{"formula": "AgZn2TlSe2S2", "sg": "P-3m1", "case": "Ag_Zn + Zn_Ag antisite pair, charge: 0", "xc": "ML-DFT (r2SCAN)", "close anti-site pair energy [eV]": 0.02}
{"formula": "TaNb2Al2", "sg": "P4/mbm", "case": "Ta and Nb on each other's sites, charge: 0", "xc": "ML-DFT (r2SCAN)", "close anti-site pair energy [eV]": 0.25}